{"formula": "ScTi₉Al₂", "sg": "P4/mmm", "xc": "ML-r²SCAN", "CIELAB lightness L*": 79.2}